We used a machine-learned model to estimate what the named method would give for every value below; these are not calculations or measurements. Some random noise has been added.

Question: For the H–Ni complex (H(Ge)–Niᵢ) in zinc blende Si₀.₅Ge₀.₅ (F4̄3m, #216, an ordered alloy), what is the binding energy of the complex (neutral pair from neutral constituents, positive if bound) in ML-predicted HSE? Answer: 3.4 eV.
The ML-predicted r²SCAN data give the segregation energy per dopant atom for Sn occupying one Ge site at the interface of Ge(001) with an overlayer of Sr (remark: an idealized interface) as about -1.0 eV.
ML-predicted HSE | an extra vanadium atom between lattice sites trapped by a vacancy with one B on neighbouring lattice sites in diamond-cubic Ge (remark: all defects neutral) | interstitial trapping energy | 4.2 eV
Method: ML-predicted HSE; property: binding energy (positive if they attract) (between neutral defects); structure: a nickel–bromine defect pair (Ni_Ge–Br_O) in quartz-type germanium(IV) oxide; value: 4.64 eV.
ML-predicted HSE | an Au interstitial defect complexed with a Nb interstitial defect in Si-I | pair binding energy (positive if bound) for neutral defects | 1.02 eV
With the ML-predicted HSE functional, the binding energy (positive if they attract) (between neutral defects) for interstitial B next to Bi on the O site in corundum (aluminum oxide) works out to 5.7 eV.
The value we adopt for the ML-predicted HSE E_bind (positive = bound) for neutral defects of the (Ni(Ge) + La(Ge)) complex in zincblende Si₀.₅Ge₀.₅ (F4̄3m, chemically ordered alloy) is 1.4 eV.
